Rough figures, taken from calculations and perturbed at random.

Approximate HSE06 | Y migration by the vacancy mechanism in HfO2 (Pca21, polar orthorhombic, on Hf's site, paired with a vacancy of Hf, charge -5) (remark: The r2SCAN search in the smaller supercell gave a path whose top lies 0.7 eV above this path's highest saddle in that same cell; The guest and the vacancy have formal charges of one sign, so they may repel, and be kept together only by the definition) | [0 0 1] migration barrier | 2.46 eV
In approximate HSE06, the 3D migration energy barrier E<sub>m</sub> associated with migration of the boron interstitial in fluorite-type CaF<sub>2</sub> (q = -1, unpaired electrons: 2) is 1.39 eV.
The approximate r2SCAN result for the [0 1 0] migration barrier of Mn migration by the interstitial mechanism in Al2O3 (C2/m, θ-phase, charge +2, unpaired electrons: 5) is about 1.00 eV.
With approximate HSE06, the E<sub>mig</sub> within the (0 0 1) plane for N migration by the interstitial mechanism in La2O3 (P-3m1, hexagonal, charge -3) is about 1.22 eV.
The short answer is that the approximate HSE06 E<sub>mig</sub> within the (1 0 0) plane for migration of the nickel interstitial in monoclinic O<sub>2</sub>Zr (q = +2) (remark: At the highest saddle the closed shell isn't the lowest electronic state; If the spin changes on the way, to 2 unpaired electrons, the barrier in r2SCAN could be as low as 3.06 eV; If the spin changes on the way, to 2 unpaired electrons, the barrier in HSE06 could be as low as 2.79 eV) is about 3.5 eV.
Our approximate r2SCAN estimate of the 3D migration energy barrier E<sub>m</sub> for migration of the arsenic interstitial in zinc blende GaP (q = +1) is about 0.94 eV.
For the 3D migration energy barrier E<sub>m</sub> of F migration by the vacancy mechanism in In2O3 (Ia-3, bixbyite, on O's site, paired with a vacancy of O, charge +1) (remark: r2SCAN's barrier changed by -0.48 eV from the smaller supercell to the larger, so it may not be converged in the cell's size; The final single points moved r2SCAN's barrier by +0.17 eV, so it depends on the k-points, or on which electronic state a run finds; At the lowest form or the saddle a carrier is only weakly bound, and spreads over much of the supercell), approximate r2SCAN yields about 1.6 eV.
Evaluating the [0 0 1] migration barrier for vacancy-mediated magnesium diffusion on the hafnium sublattice in polar orthorhombic HfO<sub>2</sub> (q = -6) (remark: The guest and the vacancy have formal charges of one sign, so they may repel, and be kept together only by the definition) with approximate HSE06 gives 2.23 eV.
We consider migration of the zirconium interstitial in bixbyite O<sub>3</sub>Sc<sub>2</sub> (q = +4), for which the approximate HSE06 3D migration energy barrier E<sub>m</sub> is about 2.6 eV.
The 3D migration energy barrier E<sub>m</sub> for vacancy-mediated phosphorus diffusion on the nitrogen sublattice in wurtzite GaN (q = +1), according to approximate HSE06, is about 4.11 eV.
[approximate HSE06] The 3D migration energy barrier E<sub>m</sub> for migration of the sulfur interstitial in wurtzite AlN (q = 0) is 1.57 eV.
